Values estimated by a neural network for known or invented materials (not calculations).

Q: What does ML-r2SCAN+rVV10 give for the (10$\bar{1}$1) face of hexagonal BaCaSn$_{2}$O$_{6}$ (P6$_{3}$22, no. 182)?
A: The VBM depth below vacuum is 5.35 eV.

Q: What does ML-r2SCAN+rVV10 give for the (101) surface of Fr2NbI4F2 (I4/mmm)?
A: The VBM depth below vacuum is 5.25 eV.

Q: What does ML-r2SCAN+rVV10 give for the (102) face of tetragonal Ba$_{2}$BeH$_{2}$F$_{4}$ (I$\bar{4}$2m, no. 121)?
A: The VBM depth below vacuum is 5.35 eV.

Q: What does ML-DFT-r2SCAN give for the (10-12) surface of Ba8RuHf7O24 (P-3m1)?
A: The VBM depth below vacuum is 3.20 eV.

Q: What does ML-r2SCAN+rVV10 give for the (100) face of tetragonal BiAsO$_{4}$ (I4$_{1}$/amd, no. 141)?
A: The VBM depth below vacuum is 7.71 eV.

Task: estimate the ML-DFT-r2SCAN result for the (110) face of triclinic Sc$_{2}$Ta$_{3}$Ti$_{3}$Al$_{3}$N$_{14}$ (P1, no. 1).
Answer: VBM depth below vacuum 5.09 eV

Q: What does ML-DFT-r2SCAN give for the (100) face of cubic MgTe$_{2}$ (Pa$\bar{3}$, no. 205)?
A: The VBM depth below vacuum is 5.35 eV.

Q: What does ML-DFT-r2SCAN give for the (01$\bar{1}$8) face of rhombohedral SrBa$_{3}$O$_{4}$ (R$\bar{3}$m, no. 166)?
A: The VBM depth below vacuum is 3.29 eV.

Task: estimate the ML-DFT-r2SCAN result for the (100) face of tetragonal SrCu$_{2}$S$_{2}$ (I4$_{1}$/amd, no. 141).
Answer: VBM depth below vacuum 4.54 eV

Q: What does ML-DFT-r2SCAN give for the (110) surface of K2HgZrS4 (I-42m)?
A: The VBM depth below vacuum is 4.40 eV.

Q: What does ML-DFT-r2SCAN give for the (100) face of tetragonal Ca$_{3}$UN$_{4}$ (I4/mmm, no. 139)?
A: The VBM depth below vacuum is 3.00 eV.

Task: estimate the ML-DFT-r2SCAN result for the (105) surface of Lu2ZnO4 (Imm2).
Answer: VBM depth below vacuum 5.41 eV

Task: estimate the ML-DFT-r2SCAN result for the (101) face of monoclinic Li$_{2}$CdSnTe$_{4}$ (P2$_{1}$, no. 4).
Answer: VBM depth below vacuum 5.56 eV

Q: What does ML-r2SCAN+rVV10 give for the (001) face of triclinic SrZnSi$_{2}$O$_{6}$ (P1, no. 1)?
A: The VBM depth below vacuum is 5.80 eV.

Task: estimate the ML-r2SCAN+U result for a (20-21)-oriented surface of WMnO4 (P3_221, No. 154).
Answer: VBM depth below vacuum 6.47 eV

Q: What does ML-DFT-r2SCAN give for the (010) face of triclinic Cs$_{4}$NaCdSb$_{3}$S$_{11}$ (P$\bar{1}$, no. 2)?
A: The VBM depth below vacuum is 4.94 eV.

Task: estimate the ML-r2SCAN+rVV10 result for the (11$\bar{2}$0) face of trigonal Be$_{3}$ZnPo$_{4}$ (P3m1, no. 156).
Answer: VBM depth below vacuum 4.94 eV

Task: estimate the ML-DFT-r2SCAN result for the (11-26) surface of RuIrF6 (R-3).
Answer: VBM depth below vacuum 6.51 eV

Q: What does ML-r2SCAN+U give for the (0001) face of rhombohedral Th$_{4}$UO$_{10}$ (R$\bar{3}$m, no. 166)?
A: The VBM depth below vacuum is 3.98 eV.

Q: What does ML-r2SCAN+rVV10 give for the (011) face of orthorhombic BaIn$_{2}$Te$_{2}$S$_{2}$ (Cccm, no. 66)?
A: The VBM depth below vacuum is 6.02 eV.

Task: estimate the ML-DFT-r2SCAN result for the (100) face of cubic ZnCd$_{3}$Te$_{4}$ (P$\bar{4}$3m, no. 215).
Answer: VBM depth below vacuum 5.37 eV

Task: estimate the ML-DFT-r2SCAN result for the (10$\bar{1}$1) face of rhombohedral HfSn$_{6}$O$_{8}$ (R$\bar{3}$, no. 148).
Answer: VBM depth below vacuum 5.20 eV

Q: What does ML-r2SCAN+rVV10 give for the (10$\bar{1}$0) face of trigonal LuY$_{3}$S$_{6}$ (P31c, no. 159)?
A: The VBM depth below vacuum is 5.70 eV.

Q: What does ML-r2SCAN+rVV10 give for the (10$\bar{1}$1) face of rhombohedral Y$_{2}$Se$_{3}$ (R$\bar{3}$m, no. 166)?
A: The VBM depth below vacuum is 6.06 eV.

Q: What does ML-r2SCAN+U give for the (100) face of tetragonal TaMoO$_{4}$ (I4$_{1}$md, no. 109)?
A: The VBM depth below vacuum is 5.33 eV.

Task: estimate the ML-DFT-r2SCAN result for a (100) slab of BK2LiO8P2 (No. 14).
Answer: VBM depth below vacuum 5.77 eV

Task: estimate the ML-DFT-r2SCAN result for the (010) surface of Sc3Ta7O19 (Pm).
Answer: VBM depth below vacuum 4.01 eV

Task: estimate the ML-DFT-r2SCAN result for the (100) surface of RbIn7As6Te2 (P-4m2).
Answer: VBM depth below vacuum 4.85 eV

Task: estimate the ML-DFT-r2SCAN result for the (011) face of triclinic Sr$_{4}$Nb$_{2}$O$_{9}$ (P1, no. 1).
Answer: VBM depth below vacuum 4.57 eV

Task: estimate the ML-DFT-r2SCAN result for the (011) surface of Ca12Lu12BeO31 (P212121).
Answer: VBM depth below vacuum 4.70 eV

Task: estimate the ML-r2SCAN+rVV10 result for the (010) face of orthorhombic GaSeCl (Pmn2$_{1}$, no. 31).
Answer: VBM depth below vacuum 7.59 eV

Task: estimate the ML-r2SCAN+rVV10 result for the (001) surface of LiAlTe2 (P-4m2).
Answer: VBM depth below vacuum 4.08 eV